The following values are all machine-learning estimates of the named functional's results, rather than calculations or measurements. Some random noise has been added.

For a system consisting of Ru2Si on Ge(110) with a single As atom replacing Ge at the interface (remark: an idealized interface), the ML-predicted r2SCAN bulk-to-interface transfer energy (dopant energy at the best interface site minus that in the semiconductor) is -1.3 eV.
The ML-predicted r2SCAN segregation energy (best interface site versus semiconductor bulk, negative values favour pile-up) for the Li_i defect at the interface between amorphous Sc2O3 and Si3Ge(001) (remark: an idealized interface; a learned potential made the glass) is -2.07 eV.
[ML-predicted r2SCAN] The best-site segregation energy (interface minus semiconductor interior) for interstitial Ti at the boundary between Si(111) and a film of Zr5Si3 (remark: an idealized interface) is -2.18 eV.
In the case of the BS2V complex in Si (Fd-3m) (remark: all defects neutral), the total binding energy from ML-predicted HSE06 is 6.04 eV.
The relaxed film-substrate work of separation obtained with ML-predicted r2SCAN for Ni(001) on X2 oxyorthosilicate-type Y2SiO5(-111) with S at 0.38 monolayer coverage where the two meet (remark: not checked against measurements) is about 0.1 J/m².
For a single Ti interstitial at the interface between Pt2Ge (Fe2P type) and Si(001) (remark: an idealized interface), we find the ML-predicted r2SCAN interface segregation energy to be -2.14 eV.
Result for the nearest-neighbour pair of an extra W atom between lattice sites and In occupying one Ti site in rutile TiO2, ML-predicted HSE06 level, neutral-pair binding energy (positive when the pair is more stable than its separate neutral parts): 3.2 eV.
ML-predicted r2SCAN dopant segregation energy (best interface site relative to the semiconductor interior, negative if the interface is preferred) for the Se_Si substitutional defect placed at the Sr (fcc)-on-Si(001) interface (remark: an idealized interface): about -2.2 eV.
For a system consisting of the N interstitial at the buried interface of GdSi2-covered Si(001) (remark: an idealized interface), the ML-predicted r2SCAN minimum segregation energy (interface minus semiconductor interior, at the most favourable site) is -2.7 eV.
The value we adopt for the ML-predicted HSE06 pairing energy (isolated neutral defects minus neutral pair, positive if bound) of monoclinic ZrO2 with Sb at a site normally held by O sitting right next to P on the Zr sublattice is 4.45 eV.
For Ta-ended aluminium diboride-type TaB2(0001) covered first with Zr at 0.62 monolayer coverage and then with Pb(001) (remark: this method has passed no lab check, and failed one on pairs that react), ML-predicted r2SCAN+rVV10 gives the relaxed work of separation as 3.1 J/m2.
With exchange and correlation described by ML-predicted r2SCAN, the segregation energy (negative when the best interface site is more stable than a site inside the semiconductor) for the Ca/Si(111) interface with the Ru_i defect (remark: an idealized interface) is -1.0 eV.
What does ML-predicted HSE06 give for the neutral-state binding energy of a pair of adjacent defects in zinc-blende ZnSe comprising Co at a site normally held by Zn and an interstitial Cu atom? 1.32 eV.
The ML-predicted r2SCAN result for the segregation energy (dopant energy at the best interface site minus that inside the semiconductor) of one C atom in an interstitial position at the interface of Ge(001) with an overlayer of Sc (remark: an idealized interface) is -2.7 eV.
When Ge (Fd-3m) containing a substitutional Ga atom and the Zn interstitial as nearest neighbours is treated with ML-predicted HSE06, the pair binding strength (energy by which the neutral pair lies below its separate neutral constituents) is about 1.5 eV.
